Approximate values: calculated results with some random noise added.

Here the Eb for Hf_Si⁰ + Si_N⁰ -> (Hf_Si-Si_N)⁰ (energy released on pairing) for the Hf_Si–Si_N center in beta-Si3N4 is given by approximate PBE0 as about 0.74 eV.
The ΔE (substituting for Ge in Ge atomic layer 2, relative to the main interface site) obtained with approximate DFT-HSE06 for Ge on (001)-oriented Si0.25Ge0.75 with Sn occupying Ge or Si lattice sites at the interface (1.59·10¹⁴ at./cm²) (remark: the alloy is an ordered stand-in) is about 0.0 eV.
Result for the B_Si–N_O center in α-quartz SiO2 (No. 154), approximate DFT-r2SCAN level, charge-state transition level (+1/0) referenced to the VBM: about 1.42 eV.
When Sb_Ge or Sb_Si at the Ge/Si(110) interface (0.8·10¹⁴ at./cm²) is treated with approximate DFT-r2SCAN, the segregation energy from bulk Ge is about -0.01 eV.
We consider Si migration by the interstitial mechanism in Al2O3 (C2/m, θ-phase, charge +4) (remark: In r2SCAN a form with the displaced host atom further from the guest, or the host further rearranged, lies up to 0.2 eV below the lowest compact form), for which the approximate DFT-HSE06 ΔEm ([0 1 0] direction) is 1.43 eV.
Note that the approximate DFT-HSE06 Eb for La_Al⁺¹ + Zr_Al⁺¹ -> (La_Al-Zr_Al)⁺² (energy released on pairing) for La on Al's site next to Zr on Al's site in α-Al2O3 (R-3c) is 0.1 eV.
Property: Eb for neutral defects (energy released on pairing); system: the Si_Sc–V_O center in bixbyite Sc2O3; approximate DFT-HSE06 value: 0.8 eV.
We report the approximate PBE0 Eb for Be_B⁻¹ + V_B⁰ -> (Be_B-V_B)⁻¹ (energy released on pairing) for the Be_B–V_B center in h-BN (No. 194) (remark: Be_B–v_B can rearrange into a lower defect; v_B can rearrange into a lower defect) as 1.47 eV.
For the Ga_Hf–Y_Hf center in HfZrO4 (No. 7, compositionally ordered alloy) (remark: the host may rearrange around Ga_Hf–Y_Hf(0)), the Eb for neutral defects (energy released on pairing) at the approximate DFT-HSE06 level of theory is about 0.71 eV.
Within the approximate DFT-r2SCAN approximation, the energy for Ge-site substitution in the second Si0.75Ge0.25 atomic layer with respect to the main interfacial site for the Si0.75Ge0.25/Si(110) heterostructure with an interfacial Ge or Si atom replaced by In (1.19·10¹⁴ at./cm²) (remark: the alloy is an ordered stand-in) takes the value about 0.1 eV.
